Surrogate-model predictions

ML-r²SCAN+rVV10 predicts that ZrRu(100) [Pm$\bar{3}$m] on top of Ag$_2$SiO$_3$(001) [P2$_1$2$_1$2$_1$] (remark: this method failed a lab check: work of separation) has an interface separation energy of 3.58 J/m^2.